Calculated results with some random noise added

1. m-hafnium oxide, Lu replacing Hf adjacent to Ti replacing Hf: approximate HSE06 trap level Et − Ev (0/−1) 0.69 eV